Q: What does ML-r²SCAN+rVV10 with HSE06 band edges give for cubic CaF2(111) on a tetragonal LaOBr(001) substrate?
A: The valence offset (film less substrate) is -2.0 eV.

Task: estimate the ML-DFT-r2SCAN result for La3SnO (space group C2/m, monoclinic).
Answer: resistivity at 300 K 147 μΩ cm